{"formula": "monoclinic LiVO₃·H₂O", "sg": "No. 11", "case": "neutral O vacancy defect, O-rich", "xc": "ML-r2SCAN", "ΔE_f [eV]": 2.86}